Cs2TiRe2S2O8 in P3
functional: ML-r²SCAN
hole mass: 11.4 m_e

monoclinic PbSbF5 in P2_1/c
functional: ML-r²SCAN
hole mass: 3.6 m_e

triclinic C10H14N2O4 in P-1
functional: ML-r2SCAN+rVV10
hole mass: 6.3 m_e

monoclinic BiLa3SrN3O2F7 in P2_1/m
functional: ML-r²SCAN
hole mass: 3.4 m_e

triclinic NbY3O7 in P-1
functional: ML-r²SCAN
hole mass: 3.04 m_e

triclinic SnGa2BaSe3S3 in P1
functional: ML-r²SCAN
hole mass: 1.33 m_e

monoclinic Zn4Cs3PI8 in Pm, carriers: both
functional: ML-HSE06 with spin-orbit coupling where it matters, averaged at 300 K
mean hole mass in HSE06: 0.92 mₑ

monoclinic CuYS2 in C2/c
functional: ML-HSE06 with spin-orbit coupling where it matters, averaged at 300 K, over all directions
mean hole mass in HSE06: 1.05 mₑ